# Predictions of a model fitted to DFT (not simulated directly)

crystal & space group & system & functional & remark & result \\
\hline
P4/nbm BaAl2Te4(100) on P21/m PbTi3O7(101) & - & - & ML-r2SCAN+rVV10 & this method failed a lab check & work per unit area to separate the interface into two free surfaces 0.42 J m⁻² \\
orthorhombic LaGaO$_3$(110) deposited on SiO$_2$(100) [P4$_1$2$_1$2] & - & - & ML-r2SCAN+rVV10 with HSE06 band edges & - & E$_v$(LaGaO$_3$) - E$_v$(SiO$_2$) 1.44 eV \\
Nb3Cr3Fe2 & P-31m & - & ML-r²SCAN & - & bulk modulus B 176 GPa \\
VHf$_2$C$_3$ & P$\bar{3}$m1 & - & ML-r²SCAN & - & ρ(300 K) 47 micro-ohm cm \\
amorphous tungsten tantalum oxynitride (W$_{0.61}$Ta$_{0.39}$O$_{2.366}$N$_{0.292}$) & - & - & ML-r2SCAN+rVV10 & a learned potential made the glass & formation energy per atom (E$_{form}$) -2.37 eV per atom \\
W$_2$MoSe$_6$ & P$\bar{6}$m2 & Ni-for-W substitution & ML-r2SCAN+rVV10 with HSE06 band edges & further charges may be stable & (+1/0) level relative to the valence band maximum 0.24 eV \\
Cu & Fm-3m & dilute Ga solute & ML-r²SCAN & - & enthalpy of dissolution of the solute from its elemental form -0.45 eV \\
Sn$_4$Ge$_2$W$_3$ & R3m & W and Ge on each other's sites, charge: 0 & ML-r²SCAN & - & formation energy of a close antisite pair 2.64 eV \\
Mg$_3$Rh$_3$In$_2$ & Pmmm & - & ML-r²SCAN & - & modulus of rigidity (G) 53 GPa \\
MgCd$_4$S$_5$ & I$\bar{4}$ & - & ML-G0W0 with spin-orbit coupling & - & estimated E$_g$ 2.92 eV \\
AlPSb (Sb content 56.25%)–InGaAs (In content 6.25%) heterointerface on GaAs(001) & - & - & ML-HSE06 + SOC & this method failed a lab check & E$_v$(AlP$_{0.4375}$Sb$_{0.5625}$) - E$_v$(In$_{0.0625}$Ga$_{0.9375}$As) 0.15 eV \\
TaCr$_2$ contact to InGaAs$_2$(110) & - & - & ML-r2SCAN with HSE06 band edges & this method failed a lab check & electron injection barrier -0.10 eV \\
Os$_3$Rh deposited on ZrO$_2$ & - & - & ML-r²SCAN & a learned potential made the glass & unrelaxed interfacial separation energy per unit area 2.10 J m⁻² \\
KRbSrAl$_5$Pd$_4$ & F$\bar{4}$3m & - & ML-r²SCAN & - & modulus of rigidity (G) 21.6 GPa \\
CdCoF6 & R-3 & - & ML-r2SCAN+U & - & estimated E$_g$ 1.96 eV \\
Li$_7$Ag$_{32}$AuF$_{40}$ & P1 & - & ML-r²SCAN & - & bulk modulus B 65 GPa \\